Machine-learning estimates, not calculations

When PdHg(111) deposited on YGe$_3$(010) is calculated with surrogate r²SCAN+rVV10, the work of separation per unit area is 2.97 J/m^2.
When Hf$_2$Si(101) deposited on TaRu(110) is calculated with surrogate r²SCAN+rVV10, the work of separation per unit area is 4.7 J/m^2.
When Ti$_5$Se$_4$(110) deposited on MgCu$_2$(100) is calculated with surrogate r²SCAN+rVV10, the work of separation per unit area is 1.31 J/m^2.
We ran surrogate r²SCAN+rVV10 on I4/mcm Ta2Si(101) on I41md TaAs(001) and found that its work of separation per unit area is 4.8 J/m^2.
When F-43m AlP(110) on F-43m InSb(110) is calculated with surrogate r²SCAN+rVV10, the work of separation per unit area is 0.88 J/m^2.
When Fm-3m HfB12(111) on P6/mmm TaB2(0001) is calculated with surrogate r²SCAN+rVV10, the work of separation per unit area is 7.35 J/m^2.
When TiIr$_3$(111) deposited on FePt(101) is calculated with surrogate r²SCAN+rVV10, the work of separation per unit area is 4.87 J/m^2.
We ran surrogate r²SCAN+rVV10 on Zn(0001) on α-cristobalite-structured SiO$_2$(111) (remark: this method failed a lab check: a work of adhesion's change between two substrates) and found that its interface separation energy is 0.35 J/m^2.
When BaSb$_2$O$_6$(10$\bar{1}$1) deposited on ferroelectric orthorhombic ZrO$_2$(110) is calculated with surrogate r²SCAN+rVV10, the work of separation per unit area is 1.76 J/m^2.
When Th(111) deposited on rhombohedral CuAlO$_2$(01$\bar{1}$2) is calculated with surrogate r²SCAN+rVV10 (remark: this method failed a lab check: work of separation), the work of separation per unit area is 1.85 J/m^2.
We ran surrogate r²SCAN+rVV10 on Rh(001) on YSi(111) (remark: this method has passed no lab check, and failed one on pairs that react) and found that its interface separation energy is 4.05 J/m^2.
We ran surrogate r²SCAN+rVV10 on AlInAs$_2$(100) [zincblende (110)] deposited on MgH$_2$(101) and found that its work of separation per unit area is 0.96 J/m^2.
When Im-3m W(110) on Fm-3m LiBr(100) is calculated with surrogate r²SCAN+rVV10 (remark: this method failed a lab check: work of separation), the work of separation per unit area is 0.44 J/m^2.
When V$_3$Sb(110) deposited on TiAlN$_2$(110) [rock salt (100)] is calculated with surrogate r²SCAN+rVV10, the work of separation per unit area is 3.53 J/m^2.
When YGa$_2$(10$\bar{1}$1) deposited on NbGa$_3$(001) is calculated with surrogate r²SCAN+rVV10, the work of separation per unit area is 2.51 J/m^2.
When Cs$_2$TeCl$_6$(111) deposited on Sb$_2$Te$_2$Se(0001) is calculated with surrogate r²SCAN+rVV10, the work of separation per unit area is 0.22 J/m^2.
When Ba$_2$ZnAs$_2$(010) deposited on MgSb$_2$O$_6$(001) is calculated with surrogate r²SCAN+rVV10, the work of separation per unit area is 2.17 J/m^2.
We ran surrogate r²SCAN+rVV10 on Ir$_3$Si(001) deposited on hexagonal C(0001) and found that its work of separation per unit area is 0.5 J/m^2.
We ran surrogate r²SCAN+rVV10 on LaZn$_5$(10$\bar{1}$0) deposited on CoSn$_2$(100) and found that its work of separation per unit area is 2.23 J/m^2.
When HfTe$_5$(010) deposited on Ag(111) is calculated with surrogate r²SCAN+rVV10, the work of separation per unit area is 0.66 J/m^2.
When Pnnm CuSe2(010) on I-4 Ti3Ge(110) is calculated with surrogate r²SCAN+rVV10, the work of separation per unit area is 3.06 J/m^2.
We ran surrogate r²SCAN+rVV10 on Fe(110) deposited on ZnSe$_2$(110) (remark: this method failed a lab check: work of separation) and found that its work of separation per unit area is 2.28 J/m^2.
When Ta(100) deposited on Ag(111) is calculated with surrogate r²SCAN+rVV10, the work of separation per unit area is 2.87 J/m^2.
When Ti$_3$AlC(111) deposited on LiTl(111) is calculated with surrogate r²SCAN+rVV10, the work of separation per unit area is 2.2 J/m^2.
When Hf(0001) deposited on CaGa$_4$O$_7$(100) is calculated with surrogate r²SCAN+rVV10 (remark: this method failed a lab check: work of separation), the work of separation per unit area is 3.37 J/m^2.
We ran surrogate r²SCAN+rVV10 on Mg(0001) on corundum-structured In$_2$O$_3$(11$\bar{2}$0) (remark: this method failed a lab check: a work of adhesion's change between two substrates) and found that its interface separation energy is 2.15 J/m^2.
When Zr$_5$Te$_4$(110) deposited on SrRuO$_3$(100) is calculated with surrogate r²SCAN+rVV10, the work of separation per unit area is 1.68 J/m^2.
When P42/mnm MoO2(100) on I-42d CuAlSe2(103) is calculated with surrogate r²SCAN+rVV10 (remark: this method failed a lab check: work of separation), the work of separation per unit area is 1.41 J/m^2.
We ran surrogate r²SCAN+rVV10 on La$_2$Hf$_2$O$_7$(110) deposited on CdF$_2$(110) and found that its work of separation per unit area is 1.27 J/m^2.
When Fm-3m NdSb(100) on F-43m NiMnSb(110) is calculated with surrogate r²SCAN+rVV10, the work of separation per unit area is 1.36 J/m^2.
When I4/m Zr5Te4(110) on P-6m2 WN(10-10) is calculated with surrogate r²SCAN+rVV10, the work of separation per unit area is 1.44 J/m^2.
When LuPd(100) deposited on K$_2$Se$_3$(010) is calculated with surrogate r²SCAN+rVV10 (remark: this method failed a lab check: work of separation), the work of separation per unit area is 3.25 J/m^2.